Values estimated by a neural network for materials that may not exist.

ML-DFT-r2SCAN predicts that amorphous B42Mg39Zn10Si9 oxide (remark: a learned potential made the glass) has a low-frequency dielectric constant of 7.05.

ML-DFT-r2SCAN gives amorphous Ge11S53Te36 (remark: a learned potential made the glass) a low-frequency dielectric constant of 14.9.

ML-DFT-r2SCAN predicts that a-Hf₀.₅₂Y₀.₃Ti₀.₁₈Ox (remark: a learned potential made the glass) has a low-frequency dielectric constant of 20.7.

ML-DFT-r2SCAN gives amorphous Hf76Si24 oxynitride with 37% N (remark: a learned potential made the glass) a low-frequency dielectric constant of 18.5.